amorphous 91.3SiO<sub>2</sub>·6Al<sub>2</sub>O<sub>3</sub>·2.7La<sub>2</sub>O<sub>3</sub>
functional: ML-r²SCAN
remark: a learned potential made the glass
estimated electronic band gap taking tail states into account: 4.6 eV

Ba82Si18 metallic glass
functional: ML-r2SCAN+rVV10
remark: a learned potential made the glass
density ρ: 4.4 g cm⁻³

CsNpBr6 [C2/m]
functional: ML-r2SCAN+rVV10
mh*: 4 mₑ

MoTeO6 [R-3]
functional: ML-r²SCAN
bulk modulus: 80 GPa